These calculated values have been blurred a little, so none is exact

{"compound": "zinc-blende GaAs", "system": "Cu substituting for Ga paired with N on the As site", "method": "approximate HSE06", "reaction energy gain for Cu_Ga(0) + N_As(0) → Cu_Ga–N_As(0) [eV]": 0.15}
{"compound": "monoclinic HfO2", "system": "In substituting for Hf in the first coordination shell of Zr at a site normally held by Hf", "method": "approximate HSE06", "binding energy of the pair in charge state 0 [eV]": -0.04}
{"compound": "α-quartz SiO2", "space_group": "P3221", "system": "C on Si's site next to interstitial O", "method": "approximate HSE06", "remark": "C_Si–O_i(-2) is lower with its parts further apart; some electrons of C_Si(-2) may be the host's own; the host may rearrange around C_Si(-2)", "binding energy for E_F pinned at the conduction band's bottom [eV]": 0.34}
{"compound": "c-Si", "system": "gold atom occupying a silicon site next to a manganese atom at an interstitial site", "method": "approximate HSE06", "charge-conserving binding energy for Au_Si(-1) + Mn_i(0) → Au_Si–Mn_i(-1) [eV]": 1.62}